Properties predicted by machine learning for real and hypothetical materials.

Crystal & Symmetry & System & Theory & Result \\
\hline
PtN$_2$O$_7$ & P2$_1$/c & - & ML-DFT-HSE06 & high-frequency dielectric constant ε$_∞$ 3.44 \\
Ca$_3$Hf$_2$TiN$_6$ & C2/m & at 300 K & ML-DFT-r2SCAN & isotopically pure lattice thermal conductivity 6.5 W/mK \\
Ga$_2$RuO$_5$ & P$\bar{1}$ & - & ML-r²SCAN+rVV10 & Tr(κ$_L$)/3 of the isotopically pure material at 300 K (BTE, r2SCAN functional) 10.5 W/mK \\
K$_3$Mo$_4$Te$_{12}$ & P$\bar{3}$m1 & - & ML-DFT-r2SCAN & compression modulus 22.0 GPa \\